Properties predicted by machine learning for possibly hypothetical materials

β-AlxIn1−xGaO3 (x = 0.5)/β-Al0.5In0.25Ga1.25O3 heterostructure, pseudomorphic on β-Al0.75In0.5Ga0.75O3(010) by an ML model of a dielectric-dependent hybrid + SOC (remark: this method failed a lab check) -> electron barrier from β-Al0.5In0.5GaO3 into β-Al0.5In0.25Ga1.25O3 0.28 eV
β-Sc0.5In0.5GaO3/β-Ga2O3 on β-Al0.75Ga1.25O3(−201) by an ML model of a dielectric-dependent hybrid + SOC (remark: this method failed a lab check) -> electron barrier from β-Sc0.5In0.5GaO3 into β-Ga2O3 -0.16 eV
PbHfO3/SrHfxSn1−xO3 (x = 0.75) heterostructure, pseudomorphic on KNb0.25Sb0.75O3(001) by an ML model of a dielectric-dependent hybrid + SOC (remark: this method failed a lab check) -> electron barrier from PbHfO3 into SrHf0.75Sn0.25O3 2.34 eV
PbSnO3/SrZrxSn1−xO3 (x = 0.5) heterostructure, pseudomorphic on YLuO3(001) by an ML model of a dielectric-dependent hybrid + SOC (remark: this method failed a lab check) -> electron barrier from PbSnO3 into SrZr0.5Sn0.5O3 2.58 eV
β-AlGaO3/β-Al1.5Ga0.5O3 on β-Al0.5Ga1.5O3(001) by an ML model of a dielectric-dependent hybrid + SOC (remark: this method failed a lab check) -> electron barrier from β-AlGaO3 into β-Al1.5Ga0.5O3 0.38 eV
β-(AlxGa1−x)2O3 (x = 0.25)/β-AlxIn1−xGaO3 (x = 0.75) heterostructure, pseudomorphic on β-AlIn0.25Ga0.75O3(001) by an ML model of a dielectric-dependent hybrid + SOC (remark: this method failed a lab check) -> electron barrier from β-Al0.5Ga1.5O3 into β-Al0.75In0.25GaO3 0.04 eV
YxBi1−xGaO3 (x = 0.5)/YAlxSc1−xO3 (x = 0.75) heterostructure, pseudomorphic on SrTiO3(001) by an ML model of a dielectric-dependent hybrid + SOC (remark: this method failed a lab check) -> electron barrier from Y0.5Bi0.5GaO3 into YAl0.75Sc0.25O3 1.74 eV
β-(AlxGa1−x)2O3 (x = 0.625)/β-AlxIn1−xGaO3 (x = 0.5) heterostructure, pseudomorphic on β-Ga2O3(010) by an ML model of a dielectric-dependent hybrid + SOC (remark: this method failed a lab check) -> electron barrier from β-Al1.25Ga0.75O3 into β-Al0.5In0.5GaO3 -1.40 eV
β-Ga2O3/β-(AlxIn1−x)2O3 (x = 0.75) heterostructure, pseudomorphic on β-Al0.25In0.25Ga1.5O3(010) by an ML model of a dielectric-dependent hybrid + SOC (remark: this method failed a lab check) -> electron barrier from β-Ga2O3 into β-Al1.5In0.5O3 0.84 eV
KxNa1−xSbO3 (x = 0.5)/LaScO3 heterostructure, pseudomorphic on LaScO3(001) by an ML model of a dielectric-dependent hybrid + SOC (remark: this method failed a lab check) -> electron barrier from K0.5Na0.5SbO3 into LaScO3 3.95 eV
β-Al1.25In0.25Ga0.5O3/β-AlInxGa1−xO3 (x = 0.25) heterostructure, pseudomorphic on β-Al1.5Ga0.5O3(−201) by an ML model of a dielectric-dependent hybrid + SOC (remark: this method failed a lab check) -> electron barrier from β-Al1.25In0.25Ga0.5O3 into β-AlIn0.25Ga0.75O3 -0.14 eV
Sr0.5Pb0.5Sn0.5Ti0.5O3/LaGa0.5Sc0.5O3 on K0.5Na0.5TaO3(001) by an ML model of a dielectric-dependent hybrid + SOC (remark: this method failed a lab check) -> electron barrier from Sr0.5Pb0.5Sn0.5Ti0.5O3 into LaGa0.5Sc0.5O3 2.09 eV
β-Al1.25In0.5Ga0.25O3/β-AlInxGa1−xO3 (x = 0.5) heterostructure, pseudomorphic on β-Al0.25Sc1.75O3(010) by an ML model of a dielectric-dependent hybrid + SOC (remark: this method failed a lab check) -> electron barrier from β-Al1.25In0.5Ga0.25O3 into β-AlIn0.5Ga0.5O3 -0.38 eV
LaxY1−xScO3 (x = 0.5)/Ba0.5Sr0.5Zr0.25Ti0.75O3 heterostructure, pseudomorphic on KNbO3(001) by an ML model of a dielectric-dependent hybrid + SOC (remark: this method failed a lab check) -> electron barrier from La0.5Y0.5ScO3 into Ba0.5Sr0.5Zr0.25Ti0.75O3 -2.74 eV
AgNbO3/AgTaO3 heterostructure, pseudomorphic on BiAl0.75Lu0.25O3(001) by an ML model of a dielectric-dependent hybrid + SOC (remark: this method failed a lab check) -> electron barrier from AgNbO3 into AgTaO3 0.83 eV
KSbO3/KNbO3 heterostructure, pseudomorphic on LaGaO3(001) by an ML model of a dielectric-dependent hybrid + SOC (remark: this method failed a lab check) -> electron barrier from KSbO3 into KNbO3 1.82 eV
KTaxSb1−xO3 (x = 0.5)/LaScO3 heterostructure, pseudomorphic on LaScO3(001) by an ML model of a dielectric-dependent hybrid + SOC (remark: this method failed a lab check) -> electron barrier from KTa0.5Sb0.5O3 into LaScO3 1.87 eV
β-Al0.75In0.25GaO3/β-Al0.5Ga1.5O3 on β-In0.5Y1.5O3(−201) by an ML model of a dielectric-dependent hybrid + SOC (remark: this method failed a lab check) -> electron barrier from β-Al0.75In0.25GaO3 into β-Al0.5Ga1.5O3 -0.17 eV
KxAg1−xNbO3 (x = 0.5)/KTaO3 heterostructure, pseudomorphic on GdScO3(001) by an ML model of a dielectric-dependent hybrid + SOC (remark: this method failed a lab check) -> electron barrier from K0.5Ag0.5NbO3 into KTaO3 0.59 eV
PbTiO3/KTaxNb1−xO3 (x = 0.5) heterostructure, pseudomorphic on LaGaO3(001) by an ML model of a dielectric-dependent hybrid + SOC (remark: this method failed a lab check) -> electron barrier from PbTiO3 into KTa0.5Nb0.5O3 -0.24 eV
β-Al0.75In0.5Ga0.75O3/β-(AlxIn1−x)2O3 (x = 0.75) heterostructure, pseudomorphic on β-AlGaO3(−201) by an ML model of a dielectric-dependent hybrid + SOC (remark: this method failed a lab check) -> electron barrier from β-Al0.75In0.5Ga0.75O3 into β-Al1.5In0.5O3 0.84 eV
SrHfO3/NaSbO3 on CaZrO3(001) by an ML model of a dielectric-dependent hybrid + SOC (remark: this method failed a lab check) -> electron barrier from SrHfO3 into NaSbO3 -3.64 eV
β-(AlxIn1−x)2O3 (x = 0.75)/β-Al0.25In0.25Ga1.5O3 heterostructure, pseudomorphic on β-Al0.5Ga1.5O3(−201) by an ML model of a dielectric-dependent hybrid + SOC (remark: this method failed a lab check) -> electron barrier from β-Al1.5In0.5O3 into β-Al0.25In0.25Ga1.5O3 -0.87 eV
NaSbO3/Ba0.5Sr0.5Hf0.75Ti0.25O3 heterostructure, pseudomorphic on GdScO3(001) by an ML model of a dielectric-dependent hybrid + SOC (remark: this method failed a lab check) -> electron barrier from NaSbO3 into Ba0.5Sr0.5Hf0.75Ti0.25O3 2.16 eV